Rough figures, taken from calculations and perturbed at random.

The table lists the approximate r²SCAN ΔE relative to the closest pair (lowest found, q = -3, d = 4.6 Å) for Sr at the Hf position complexed with N at the O position in monoclinic HfO2 as -0.28 eV.
For F on C's site next to Ga on Si's site in 4H-SiC (P63mc), approximate r²SCAN gives the ΔE relative to the closest pair (lowest found, q = +2, d = 3.61 Å) as 1.1 eV.
What does approximate r²SCAN give for the ΔE relative to the closest pair (lowest found, q = +2, d = 3.73 Å) of F at the O position complexed with F at the O position in anatase TiO2? about 0.0 eV.
This section concerns Na at the Zn position complexed with F at the O position in wurtzite ZnO, whose ΔE relative to the closest pair (lowest found, q = 0, d = 4.57 Å) in approximate r²SCAN is 0.7 eV.
System: B on Ge's site next to Sb on Ge's site in diamond-cubic Ge (Fd-3m); functional: approximate r²SCAN; ΔE relative to the closest pair (lowest found, q = 0, d = 4.71 Å): about 0.1 eV.
We consider N at the O position complexed with Ba at the Hf position in monoclinic HfO2, for which the approximate r²SCAN ΔE relative to the closest pair (lowest found, q = -3, d = 3.84 Å) is about -0.43 eV.
For Ge at the Ga position complexed with As at the N position in wurtzite GaN, the ΔE relative to the closest pair (lowest found, q = +1, d = 4.54 Å) at the approximate r²SCAN level of theory is about 0.1 eV.
For the ΔE relative to the closest pair (lowest found, q = -2, d = 4.16 Å) for N on O's site next to Y on Hf's site in HfO2 (Pca21), the approximate r²SCAN value is about -0.31 eV.
For Zn at the Al position complexed with Be at the Al position in wurtzite AlN, the ΔE relative to the closest pair (lowest found, q = -2, d = 4.37 Å) at the approximate r²SCAN level of theory is about 0.06 eV.
In approximate r²SCAN, the ΔE relative to the closest pair (lowest found, q = +2, d = 4.81 Å) associated with Nb at the Zr position complexed with F at the O position in baddeleyite (ZrO2) is about -0.2 eV.
The value we adopt for the approximate r²SCAN ΔE relative to the closest pair (lowest found, q = 0, d = 4.54 Å) of N at the O position complexed with F at the O position in bixbyite In2O3 (Ia-3) is 0.27 eV.
For Mg on Al's site next to Zr on Al's site in alpha-Al2O3 (R-3c), the approximate r²SCAN ΔE relative to the closest pair (lowest found, q = 0, d = 3.85 Å) is 0.32 eV.
When an O-site vacancy complexed with C at the O position in monoclinic HfO2 is treated with approximate r²SCAN, the ΔE relative to the closest pair (lowest found, q = 0, d = 4.61 Å) is 1.23 eV.
